| Crystal | Space group | Functional | Result |
|---|---|---|---|
| Co5S6 | C2221 | ML-r2SCAN | r2SCAN plasma frequency 1.2 eV |
| tetragonal Y2LiGa9 | P4/mmm, No. 123 | ML-r2SCAN | bare plasma frequency ωpl 6.0 eV |
| tetragonal Hf3Cu3SbRu5 | P-4m2, No. 115 | ML-r2SCAN | bare plasma frequency ωpl 3.3 eV |
| CrFeZn2 | P4mm | ML-r2SCAN | bare plasma frequency ωpl 4.0 eV |
| YRh2Zn | P-42m | ML-r2SCAN | bare plasma frequency ωpl 4.4 eV |
| tetragonal Al2GaCu2Bi3Ir4 | P4/mmm, No. 123 | ML-r2SCAN | bare plasma frequency ωpl 4.1 eV |
| monoclinic RhTe2 | C2/m, No. 12 | ML-r2SCAN+rVV10 | bare plasma frequency ωpl 2.3 eV |
| cubic Mn2WGa | Fm-3m, No. 225 | ML-r2SCAN | bare plasma frequency ωpl 3.7 eV |
| BaPdRuSn2 | I-4m2 | ML-r2SCAN | bare plasma frequency ωpl 3.3 eV |
| monoclinic MgCu2Ga3 | C2/c, No. 15 | ML-r2SCAN | bare plasma frequency ωpl 6.1 eV |
| hexagonal Mn2Cu3Ge | P63/mmc, No. 194 | ML-r2SCAN | bare plasma frequency ωpl 3.1 eV |
| tetragonal Nb2CrP2 | P4/mbm, No. 127 | ML-r2SCAN | bare plasma frequency ωpl 2.7 eV |